Machine-learning estimates, not calculations

{"formula": "Fe3Al(110) on top of ZrAl3(101)", "xc": "ML-r²SCAN+rVV10", "work of interfacial separation [J m-2]": 3.16}
{"formula": "Sn(100)–Pd2Si(0001) interface", "xc": "ML-r²SCAN+rVV10", "remark": "this method has passed no lab check, and failed one on pairs that react", "work of separation (WoS) [J m-2]": 2.01}
{"formula": "TiAl(110) on top of Mg2NF(100)", "xc": "ML-r²SCAN+rVV10", "remark": "this method failed a lab check: work of separation", "work of interfacial separation [J m-2]": 1.54}
{"formula": "TaAs(101) on top of Ta3AlC2(0001)", "xc": "ML-r²SCAN+rVV10", "work of interfacial separation [J m-2]": 4.04}
{"formula": "F-43m ZnS(110) on F-43m LuNiSb(110)", "xc": "ML-r²SCAN+rVV10", "work of interfacial separation [J m-2]": 1.13}
{"formula": "Si(100) on top of CaZrO3(001)", "xc": "ML-r²SCAN+rVV10", "work of interfacial separation [J m-2]": 1.48}
{"formula": "LiPb(10-11) on top of RuAl(100)", "xc": "ML-r²SCAN+rVV10", "work of interfacial separation [J m-2]": 3.56}
{"formula": "PtSn(10-10) on top of ZrH2(101)", "xc": "ML-r²SCAN+rVV10", "work of interfacial separation [J m-2]": 1.44}
{"formula": "PbSe(100) on top of CaHCl(001)", "xc": "ML-r²SCAN+rVV10", "work of interfacial separation [J m-2]": 0.22}
{"formula": "A15 W(111) on top of ZrTe2(0001)", "xc": "ML-r²SCAN+rVV10", "work of interfacial separation [J m-2]": 2.23}
{"formula": "Os(0001)–4H-structured SiC(11−20) interface", "xc": "ML-r²SCAN+rVV10", "remark": "this method failed its lab check", "work of separation (WoS) [J m-2]": 4.22}
{"formula": "Pm-3m TaIr3(100) on Pm-3m TmAu(110)", "xc": "ML-r²SCAN+rVV10", "work of interfacial separation [J m-2]": 4.04}
{"formula": "LiTl(100) on top of GaAsO4(01-12)", "xc": "ML-r²SCAN+rVV10", "remark": "this method failed a lab check: work of separation", "work of interfacial separation [J m-2]": 2.25}
{"formula": "ZrSi(010) on top of YIr2(100)", "xc": "ML-r²SCAN+rVV10", "work of interfacial separation [J m-2]": 4.27}
{"formula": "Cmc21 Ca3Ti2O7(100) on R-3c InF3(10-14)", "xc": "ML-r²SCAN+rVV10", "work of interfacial separation [J m-2]": 1.69}
{"formula": "SrSn(001) on top of BeO2H2(001)", "xc": "ML-r²SCAN+rVV10", "remark": "this method failed a lab check: work of separation", "work of interfacial separation [J m-2]": 0.48}